Estimates, from a fitted model

# ML-estimated elastic constant C11 [GPa]; ML-estimated melting point [K]; ML-estimated Debye temperature θ_D [kelvins]; ML-estimated formation enthalpy [eV/atom]; ML-estimated volume modulus [GPa]
Ba0.1Ca0.9F2 | 144 1500 464 -4.3 78
MoRh0.9Pt0.1V (Im-3m) | 379 1800 386 -0.23 260
Ta0.06W0.94 | 510 3500 374 -0.02 310
Mn1.2Cu1.8NO0.396 | 205 1400 344 -0.36 120
CsGd | 14.1 780 88.8 0.10 7.7
Cs2LiLuI6 (Fm-3m) | 25.5 950 117 -1.7 14
Zr4N | 216 2000 330 -0.9 130
Li7Pd2F15 | 78 820 418 -2.5 46
LiCo2BrO5 | 128 1200 359 -1.2 66
Y3Al4Co | 136 1500 402 -0.52 80
Al0.8Co6.32W0.8272Mo0.0528 | 282 1500 459 -0.09 210
TiY2O (Im-3m, no. 229) | 153 1800 344 -1.6 90
CeSi6 | 162 1400 448 -0.26 100
Ni0.16Ti1.84 | 146 1500 318 -0.05 110
F2 | 6.3 78 157 -0.22 4.0
CrPdAu | 197 1500 253 -0.17 150
Ni2Sn4Pt | 181 1200 263 -0.35 120
YCo2B2C | 307 1900 533 -0.49 190
MnRhCu2 (Fm-3m, no. 225) | 174 1400 335 -0.13 140
LaYb5Rh | 47.3 950 134 -0.32 31
Zn0.98Pd0.02 | 156 730 336 -0.09 74
Ni0.9215Mn0.0285O | 316 2100 591 -1.3 190
Al0.8Si5.57Ge0.75W0.88 | 256 1500 549 -0.13 140
KCl0.4Br0.6 | 37.0 970 190 -2.1 17